# Neural-network predictions for possibly hypothetical materials

We ran ML-r2SCANh, of the electrons alone, at long wavelengths on tetragonal KIn6As5Te2 in P-4, #81 and found that its refractive index is 3.1.
When monoclinic Li6Te5 in C2/m, #12 is calculated with ML-r2SCAN and r2SCAN+rVV10, the refractive index is 2.7.
We ran ML-r2SCAN, of the electrons alone, at long wavelengths on monoclinic ScGa7Nb8O32 in Cm, #8 and found that its refractive index is 2.1.
When monoclinic Cu(ClO4)2 in P21/c, #14 is calculated with ML-DFT-r2SCAN, the refractive index is 1.7.
When Cs2NdYTe4 in P2/m is calculated with ML-DFT-HSE06, the refractive index is 2.4.
When HAlO2 in P1 is calculated with ML-r2SCAN, of the electrons alone, at long wavelengths, the refractive index is 1.7.
When triclinic La2TiRuCl2F12 in P-1, #2 is calculated with ML-DFT-HSE06, the refractive index is 1.62.
We ran ML-DFT-HSE06 on Sc2VMoO6 in P2 and found that its refractive index is 2.2.
We ran ML-DFT-HSE06 on monoclinic BiMoO4F in P21/c, #14 and found that its refractive index is 2.1.
We ran ML-r2SCAN+rVV10 and HSE06 on rhombohedral RbCeSe2 in R-3m, #166 and found that its refractive index is 2.1.
When Mg3GeO5 in P63/mmc is calculated with ML-r2SCANh, of the electrons alone, at long wavelengths, the refractive index is 1.7.
We ran ML-DFT-r2SCAN on monoclinic Na3ScCu6Te2S4 in C2/m, #12 and found that its refractive index is 2.9.